Machine-learning estimates, not calculations

[surrogate HSE06] bixbyite Sc2O3 (Ia-3), Te(i) migration, 2+ charge state: migration barrier = 1.73 eV
[ML-estimated r²SCAN] β-Ga2O3 (C2/m), W(i) migration, 2+ charge state: migration barrier = 1.27 eV
[estimated r²SCAN] corundum Al2O3 (R-3c), Mn(i) migration, 2+ charge state: migration barrier = 3.5 eV
[ML-predicted r²SCAN] zinc-blende CdTe (F-43m), Si(i) migration, 1+ charge state: migration barrier = 0.59 eV
[ML-estimated r²SCAN] zinc-blende AlAs (F-43m), Au(i) migration, 1+ charge state: migration barrier = 0.46 eV
[estimated r²SCAN] ZrO2 (P42/nmc), Fe migration by the vacancy mechanism, tetragonal, on Zr's site, paired with a vacancy of Zr, charge -5: migration barrier = 2.6 eV
[ML-estimated r²SCAN] zircon-type HfSiO4 (I41/amd), Cl(i) migration, 3+ charge state: migration barrier = 1.21 eV
[surrogate HSE06] Si3N4 (P63/m), Hf migration by the interstitial mechanism, β-phase, charge +1: migration barrier = 1.05 eV